Properties predicted by machine learning for real and hypothetical materials.

Calculations on Ho on ZnO(10-10) with ML-r²SCAN with HSE06 band edges (remark: this method failed a lab check; 4f levels left out) yield an n-type SBH of -0.14 eV.

With ML-DD-RSH-CAM, we obtain for a vacant F site (Va(F)) in Al3PN6O19F10 (space group P1) (remark: further charges may be stable) a trap level Et − Ev (0/1-) of 6.60 eV.

Calculations on amorphous silicon strontium phosphorus oxide (Sr/(Si+Sr+P) = 0.2, P/(Si+Sr+P) = 0.05) with ML-r²SCAN with HSE06's shift (remark: a learned potential made the glass; this method failed a lab check) yield a predicted optical gap E_opt from Tauc extrapolation of 6.69 eV.

Calculations on amorphous tantalum titanium bismuth oxide (Ti/(Ta+Ti+Bi) = 0.45, Bi/(Ta+Ti+Bi) = 0.04) with ML-r²SCAN with HSE06's shift (remark: a learned potential made the glass; this method failed a lab check) yield a predicted optical gap E_opt from Tauc extrapolation of 4.20 eV.